Neural-network predictions:

At the ML-r2SCAN+D3 level, Ge₃₁S₃₀Te₂₈Sb₆Ga₅ glass (remark: a learned potential made the glass) shows a predicted Eg (without band tails) of 1.32 eV.

At the ML-HSE level, amorphous Te71Ta29 oxide (remark: a learned potential made the glass) shows a predicted energy gap including band tails of 3.56 eV.

At the ML-r²SCAN level, Si₀.₆₇Sr₀.₃₃O₀.₈₇N₀.₅₃ glass (remark: a learned potential made the glass) shows a predicted energy gap including band tails of 3.25 eV.

At the ML-r2SCAN+D3 level, Ge₃₃Te₃₃As₁₅Se₁₂Si₇ glass (remark: a learned potential made the glass) shows a predicted Eg (without band tails) of 1.12 eV.

According to ML-r²SCAN, amorphous As74Sr26 oxide (remark: a learned potential made the glass) has a predicted energy gap including band tails of 3.27 eV.

At the ML-r²SCAN level, MgO–Sc₂O₃–SiO₂ glass (78 mol% MgO, 9.9 mol% Sc₂O₃, 12.1 mol% SiO₂) (remark: a learned potential made the glass) shows a predicted energy gap including band tails of 3.79 eV.

At the ML-HSE level, amorphous Si63Y37 oxynitride with 37% N (remark: a learned potential made the glass) shows a predicted energy gap including band tails of 4.43 eV.

At the ML-HSE level, amorphous Ge72Mg28 oxide (remark: a learned potential made the glass) shows a predicted energy gap including band tails of 4.50 eV.

According to ML-r²SCAN, P₂O₅-SiO₂ glass (molar ratio 66.7:33.3) (remark: a learned potential made the glass) has a predicted energy gap including band tails of 4.57 eV.

According to ML-HSE, amorphous Si50Mg36Y14 oxide (remark: a learned potential made the glass) has a predicted energy gap including band tails of 5.55 eV.

According to ML-r2SCAN+D3, Se₅₂Sb₂₀Ge₁₇Si₁₁ glass (remark: a learned potential made the glass) has a predicted Eg (without band tails) of 1.51 eV.

According to ML-r²SCAN, Ga₂O₃-TiO₂ glass (molar ratio 73.9:26.1) (remark: a learned potential made the glass) has a predicted energy gap including band tails of 3.20 eV.